Crystal & Symmetry & Case & Functional & Remark & Result \\
\hline
Ti2GeAl3 & Pmmn & (012) surface & ML-r2SCAN & - & work function 4.26 eV \\
NdMgPt & P-62m & neutral Nd vacancy, Nd-rich & ML-r2SCAN & - & defect formation energy 2.86 eV \\
TiCu on Si(001), with segregated B & - & - & ML-r²SCAN with HSE06 band edges & this method failed a lab check & E$_c$ − E$_F$ at the interface 0.35 eV \\
C$_{16}$H$_{13}$ClO$_3$ & P$\bar{1}$, no. 2 & point defect $\mathrm{C_{i}}$, in the growth that favours it most & ML-r²SCAN with HSE06 band edges & further charges may be stable & formation energy for E$_F$ in the middle of the band gap 2.73 eV \\
glassy Na$_{0.56}$B$_{0.32}$Si$_{0.12}$O & - & - & ML-r2SCAN & a learned potential made the glass & zero-frequency dielectric constant 6.15 \\
glassy Y$_{0.68}$Ga$_{0.32}$O$_{1.5}$ & - & - & ML-r²SCAN+rVV10 & a learned potential made the glass & material density 5.15 g cm⁻³ \\
MgHfO$_2$ & R$\bar{3}$m, no. 166 & - & ML-PBEsol & - & electrical resistivity at 300 K 26.9 μΩ-cm \\
Sc$_2$O$_3$(100) [Ia$\bar{3}$]/La$_4$Ti$_3$O$_{12}$(10$\bar{1}$4) [R$\bar{3}$] interface & - & - & ML-r²SCAN+rVV10 & this method failed a lab check & work of separation 2.13 J/m^2 \\
Sc$_3$Al$_4$Cu$_{17}$Si$_3$Au$_8$ & P$\bar{6}$m2, no. 187 & (0001) surface plane & an ML model of the study of adsorption in HSE06+D4 (starting from r²SCAN's structures) & - & energy change on hydrogen adsorption using the HSE06 hybrid functional with Grimme's D4 dispersion -0.42 eV \\
K4 Pa1 Pd4 Pu3 S10 & Cm & - & ML-r²SCAN+rVV10 & - & E$_{form}$ -1.51 eV per atom \\
In$_7$Ga$_{24}$ZrN$_{32}$ & P$\bar{4}$3m, no. 215 & (100) surface plane & an ML model of the study of adsorption in HSE06 (starting from r²SCAN's structures) & - & E$_{ad}$ of F using HSE06 -1.04 eV \\
Ba$_4$In$_2$Te$_2$Se$_5$ & P4/mbm, no. 127 & point defect $\mathrm{Sn_{In}}$ & ML-r²SCAN+rVV10 with HSE06 band edges & further charges may be stable & ε(+1/0) − E$_v$ 1.49 eV \\
Cd$_3$Cu$_6$Sn$_3$As$_4$Se$_3$O$_{12}$ & C2, no. 5 & point defect $\mathrm{Cd_{Sn}}$ & ML-HSE06 & further charges may be stable & ε(+1/0) − E$_v$ 0.23 eV \\
film of TiPdGe on AlP(110) & - & - & ML-r2SCAN & - & interface energy 0.87 J/m^2 \\
C$_{10}$H$_8$N$_4$S & P3$_2$21, no. 154 & - & ML-r²SCAN+rVV10 & - & hole mass 7.7 m0 \\
Y$_{0.5}$Bi$_{0.5}$ScO$_3$/AgTaO$_3$ heterostructure (substrate: NaTaO$_3$(001)) & - & - & an ML model of a dielectric-dependent hybrid with spin–orbit coupling & this method failed a lab check & band offset CBM(AgTaO$_3$) − CBM(Y$_{0.5}$Bi$_{0.5}$ScO$_3$) -1.37 eV \\
Rb$_4$BeO$_3$ & P$\bar{1}$, no. 2 & - & ML-r²SCAN+U and HSE06 & - & static ε$_r$ 8.5 \\
Ca$_2$Sn(001) [Pnma] on K$_3$As(0001) [P6$_3$/mmc] & - & - & ML-r²SCAN+rVV10 with HSE06 band edges & - & band offset VBM(Ca$_2$Sn) − VBM(K$_3$As) 1.22 eV \\
Zr$_2$TiSe$_6$ & C2/m, no. 12 & - & ML-r²SCAN+rVV10 & - & shear modulus 21.7 GPa \\
lanthanum orthoantimonate & P2/c, no. 13 & - & ML-r2SCAN & - & clamped-ion dielectric permittivity ε(∞) 4.04 \\
Ba$_3$PtZrS$_6$ & Cc, no. 9 & neutral point defect $\mathrm{v_{S}}$, S-rich & ML-r2SCAN & - & defect formation energy 2.46 eV \\
Pd(100) [Fm$\bar{3}$m]/TiS$_3$(001) [P2$_1$/m] interface & - & - & ML-r²SCAN+rVV10 & this method failed a lab check & work of separation 1.76 J/m^2 \\
InGa$_3$N$_4$(010) [Cm] [wurtzite (11-20)] on WSe$_2$(0001) [P6$_3$/mmc] & - & - & ML-r²SCAN+rVV10 with HSE06 band edges & - & band offset VBM(InGa$_3$N$_4$) − VBM(WSe$_2$) -0.69 eV \\
RbTaBr6 & F-43m & (311) surface, from the bulk band edges & ML-r²SCAN+rVV10 & - & IP 7.00 eV \\
V$_3$W & Pmmm, no. 47 & - & ML-r2SCAN & - & predicted energy gap 0.00 eV \\
glassy Sc$_{0.69}$Mg$_{0.28}$Si$_{0.03}$O$_{1.375}$ & - & - & ML-r2SCAN & a learned potential made the glass & zero-frequency dielectric constant 17.1 \\
glassy In$_{0.74}$Si$_{0.12}$Al$_{0.09}$Sn$_{0.05}$O$_{1.585}$ & - & - & ML-r²SCAN with HSE06's shift & a learned potential made the glass; this method failed a lab check & predicted E$_{Tauc}$ 2.53 eV \\
Te$_2$S & P6$_3$mc, no. 186 & point defect $\mathrm{Ge_{S}}$, in the growth that favours it most & ML-r²SCAN+rVV10 with HSE06 band edges & further charges may be stable & formation energy for E$_F$ in the middle of the band gap 1.16 eV \\
disilicon dinitride oxide & Imm2, no. 44 & at 300 K & ML-r2SCAN & - & κ$_L$ (isotopically pure) 123 W/m·K \\
Ir$_3$Cd/a-ZrO$_2$ & - & - & ML-r2SCAN & a learned potential made the glass & unrelaxed interfacial separation energy per unit area 1.27 J/m^2 \\
Ag$_8$In & I4/mmm, no. 139 & - & ML-r2SCAN & - & E$_{form}$ -0.02 eV per atom \\
glassy SiBO$_x$N$_y$ (Si:B = 60:40, O:N = 86:14) & - & - & ML-r²SCAN+rVV10 & a learned potential made the glass & E-modulus 60 GPa \\